Note: every value here is a machine-learned estimate of the named method's result; none was calculated or measured. Some random noise has been added.

System: a single B interstitial directly beside the Ca_Al substitutional defect in LaAlO3 (R-3c); functional: ML-predicted HSE06; binding energy (cost of moving the two defects far apart, all species neutral): about 4.21 eV.
The relaxed work of separation for the Mo(110)/tetragonal zirconia-type ZrO2(001) stack with 8.9 atoms/nm² of Cl between the layers (remark: not checked against measurements), according to ML-predicted r2SCAN, is 0.07 J/m2.
Based on ML-predicted r2SCAN, the interfacial segregation energy (energy at the preferred interface site, taking the semiconductor interior as zero) for one Cu atom in an interstitial position at the buried interface of amorphous Al2Ti2O7-covered Si(001) (remark: an idealized interface; a learned potential made the glass) is estimated at -0.1 eV.
Entry for the Nb interstitial adjacent to a single Na interstitial in Ge (Fd-3m): ML-predicted HSE06 defect-pair binding energy (all species neutral, positive for attraction) = about 0.71 eV.
If ML-predicted r2SCAN is used for La2SiO5(100) (X1 oxyorthosilicate structure) covered first with 6.7e14 C atoms per square centimetre and then with Pb(111) (remark: not checked against measurements), the resulting film-substrate work of separation (including relaxation, with the impurity remaining on the surface where it is more stable) is 0.06 J/m².
Evaluating the binding energy for the C-on-N substitution and a single W atom replacing B side by side in cubic BN (remark: all defects neutral) with ML-predicted HSE06 gives 1.9 eV.
Result for AgMg(110) deposited over 1.1e15 atoms/cm² of Cl on N-ended ε-Fe2N-type Ta2N(11-21) (remark: not checked against measurements), ML-predicted r2SCAN level, film-substrate work of separation (including relaxation, with the impurity remaining on the surface where it is more stable): 0.23 J/m2.
Modelling an interface holding F at 3/4 monolayer coverage between Pt(111) and RuO2(110) (rutile structure) (remark: this method has passed no lab check, and failed one on pairs that react) with ML-predicted r2SCAN+rVV10, one finds that the impurity-modified work of separation is 1.6 J/m².
With the ML-predicted HSE06 functional, the pair binding strength (energy by which the neutral pair lies below its separate neutral constituents) for the nearest-neighbour configuration of a single Mo atom replacing Si and Cu at an interstitial site in silicon works out to 1.80 eV.
